At the ML-r²SCAN+rVV10 with HSE06 band edges level, O-site B (B_O) in Se2TeO6 in R3 (remark: further charges may be stable) shows a (+1/0) level relative to the valence band maximum of 1.14 eV.

At the ML-r²SCAN level, a (10-12)-oriented surface of GdSb2Ge2 in P-3m1 shows a surface energy σ of 0.45 J/m^2.

At the ML-r²SCAN level, Ni8CuIn21La7 in P21/m shows a predicted Eg of 0.00 eV.

At the ML-r²SCAN level, a (10-1)-oriented surface of NiIn7V7LaO31 in C2/c shows a valence band maximum below the vacuum level of 7.19 eV.

At the ML-HSE level, a Rh-site vacancy (V_Rh) in AlSiRhCS2 in Cc (remark: further charges may be stable) shows a (+1/0) level relative to the valence band maximum of 0.44 eV.

According to ML-r²SCAN, a (101)-oriented surface of Ti3Y2As4 in Pnma has a work function φ of 3.48 eV.

At the ML-r²SCAN level, SrLi3Ti3VN8 in Pmm2 shows a G-modulus of 61 GPa.

According to ML-r²SCAN+rVV10 with HSE06 band edges, the PtTe(0001)/zinc orthostannate (101) [spinel (111)] interface (remark: this method failed a lab check) has an electron barrier height of 1.36 eV.